Formula  Space group  Functional  Enthalpy of formation [eV atom⁻¹]
Ga₂HgGePbCl₁₂  Cc, monoclinic  ML-r²SCAN+rVV10  -1.19